Surrogate-model predictions

AlInP2 (100) (P-4m2) [zincblende (110)]/LaFeO3 (100) (Pnma) by ML-r²SCAN+rVV10 => work of separation per unit area 2.04 J m-2
SiSe2 (010) (Ibam)/KMgF3 (110) (Pm-3m) by ML-r²SCAN+rVV10 => work of separation per unit area 0.19 J m-2
P-3m1 Ag2F(10-10) on Pm-3m ZrIr3(100) by ML-r²SCAN+rVV10 => work of separation per unit area 2.82 J m-2
SnO2-ended cubic perovskite-type BaSnO3 (001)/In (101) interface by ML-r²SCAN+rVV10 (remark: this method failed a lab check: a work of adhesion's change between two substrates) => interface separation energy 1.15 J m-2
Cc Cu2SiSe3(010) on I41/a CaMoO4(101) by ML-r²SCAN+rVV10 => work of separation per unit area 0.37 J m-2
Fd-3m LuRh2(111) on P63/mmc Na3As(10-10) by ML-r²SCAN+rVV10 (remark: this method failed a lab check: work of separation) => work of separation per unit area 1.7 J m-2
Ni2Ge (100) (Pnma)/Ta3S2 (010) (Aem2) by ML-r²SCAN+rVV10 => work of separation per unit area 1.04 J m-2
FeB-type ZrSi (210)/Pd (001) interface by ML-r²SCAN+rVV10 (remark: this method has passed no lab check, and failed one on pairs that react) => interface separation energy 4.41 J m-2